Estimates for ideal, clean interfaces

ML-estimated r2SCAN+rVV10 predicts that zirconium monosilicide (001) deposited on PrMg(111) has a work of separation of 2.02 J/m². ML-estimated r2SCAN+rVV10 predicts that Ni3Sn4(001) deposited on InGaSb2(100) [zincblende (110)] (remark: this method failed a lab check: work of separation) has a work of separation of 1.11 J/m². ML-estimated r2SCAN+rVV10 predicts that P21/c Pt5Se4(001) on Im-3m W(100) has a work of separation of 3.21 J/m². ML-estimated r2SCAN+rVV10 predicts that a film of lithium(110) on Sr-terminated strontium stannate (010) (orthorhombic perovskite type) (remark: this method failed a lab check: a work of adhesion's change between two substrates) has a work of separation of 1.09 J/m². ML-estimated r2SCAN+rVV10 gives ZrRh3(110) deposited on LaRh(010) a work of separation of 3.32 J/m². ML-estimated r2SCAN+rVV10 predicts that SRO(010) deposited on Ni2In3(10-10) has a work of separation of 2.25 J/m². ML-estimated r2SCAN+rVV10 predicts that titanium diboride (10-11) deposited on platinum silicide (011) has a work of separation of 2.72 J/m². ML-estimated r2SCAN+rVV10 predicts that magnesium orthosilicate (100) deposited on tin dioxide (101) has a work of separation of 1.97 J/m². ML-estimated r2SCAN+rVV10 predicts that niobium monoboride (001) deposited on TbMg(110) has a work of separation of 2.92 J/m². ML-estimated r2SCAN+rVV10 gives dihafnium sulfide (10-12) deposited on lanthanum vanadate (010) (remark: this method failed a lab check: work of separation) a work of separation of 2.23 J/m². ML-estimated r2SCAN+rVV10 gives P63/mmc Sm(0001) on P-3m1 La2O3(0001) (remark: this method failed a lab check: work of separation) a work of separation of 1.24 J/m². ML-estimated r2SCAN+rVV10 gives YCo5(0001) deposited on rubidium oxide (111) (remark: this method failed a lab check: work of separation) a work of separation of 0.67 J/m². ML-estimated r2SCAN+rVV10 gives titanium nitride (100) deposited on cubic germanium telluride (110) (remark: this method failed a lab check: work of separation) a work of separation of 0.87 J/m². ML-estimated r2SCAN+rVV10 gives P6/mmm TaB2(0001) on Pm-3m LaB6(111) a work of separation of 4.46 J/m². ML-estimated r2SCAN+rVV10 gives SrPd5(10-10) deposited on molybdenum phosphide (10-11) a work of separation of 3.46 J/m². ML-estimated r2SCAN+rVV10 gives TiTc(111) deposited on zirconium(0001) a work of separation of 4.73 J/m².